Neural-network predictions for real and hypothetical materials (not first-principles results):

Formula; Symmetry; System; Functional; Remark; Result
rhombohedral Zr2FeNiSb2; R3m, no. 160; -; ML-r2SCAN; -; estimated band gap 0.95 eV
LaYSe3; Fddd; carriers: holes; ML-HSE06 with spin-orbit coupling where it matters, averaged at 300 K, over all directions; -; mean hole mass in HSE06 0.74 mₑ
AlSb (110) (F-43m) covered by ErAs (100) (Fm-3m); -; -; ML-r2SCAN+rVV10 with HSE06 band edges; "this method failed a lab check; 4f levels left out"; electron barrier 1.08 eV
cubic Cs2Ta3ReO12; P4_332, no. 212; vacancy on the rhenium sublattice (V(Re)), optimal growth conditions for forming the defect; ML-r2SCAN with HSE06 band edges; further charges may be stable; formation energy with Fermi level in mid gap 6.05 eV